the NiI₂O₈ homobilayer was studied in ML-r²SCAN+rVV10 (remark: this method failed a lab check), where its separation work equals 0.502 J/m^2.
Within ML-r²SCAN+rVV10, the Al₂Te₂S homobilayer (remark: this method failed a lab check) is found to have a separation work of 0.227 J/m^2.
Within ML-r²SCAN+rVV10, the NbFeTe₃ homobilayer (remark: this method failed a lab check) is found to have a separation work of 0.336 J/m^2.
the MgAsSe₃ homobilayer was studied in ML-r²SCAN+rVV10 (remark: this method failed a lab check), where its separation work equals 0.242 J/m^2.
Within ML-r²SCAN+rVV10, the AgNbCl₆ homobilayer (remark: this method failed a lab check) is found to have a separation work of 0.221 J/m^2.
the LiGaI₄O₁₂ homobilayer was studied in ML-r²SCAN+rVV10 (remark: this method failed a lab check), where its separation work equals 0.714 J/m^2.
Within ML-r²SCAN+rVV10, the Zr₃Se₂ homobilayer (remark: this method failed a lab check) is found to have a separation work of 0.451 J/m^2.
Within ML-r²SCAN+rVV10, the FeC₂N₂O₂ homobilayer (remark: this method failed a lab check) is found to have a separation work of 0.305 J/m^2.
the Cu₃Si₂O₅(OH)₄ homobilayer was studied in ML-r²SCAN+rVV10 (remark: this method failed a lab check), where its separation work equals 0.578 J/m^2.
Within ML-r²SCAN+rVV10, the Hg₃Se₄ homobilayer (remark: this method failed a lab check) is found to have a separation work of 0.395 J/m^2.
Within ML-r²SCAN+rVV10, the Pb₂Bi₂S₅ homobilayer (remark: this method failed a lab check) is found to have a separation work of 0.286 J/m^2.
Within ML-r²SCAN+rVV10, bilayer TaONi2 (remark: this method failed a lab check) is found to have a separation work of 0.424 J/m^2.
the NbPdTe₅ homobilayer was studied in ML-r²SCAN+rVV10 (remark: this method failed a lab check), where its separation work equals 0.357 J/m^2.
bilayer TcO3F was studied in ML-r²SCAN+rVV10 (remark: this method failed a lab check), where its separation work equals 0.277 J/m^2.
Within ML-r²SCAN+rVV10, the FeCl₂ homobilayer (remark: this method failed a lab check) is found to have a separation work of 0.207 J/m^2.
the AuAgBr₄ homobilayer was studied in ML-r²SCAN+rVV10 (remark: this method failed a lab check), where its separation work equals 0.246 J/m^2.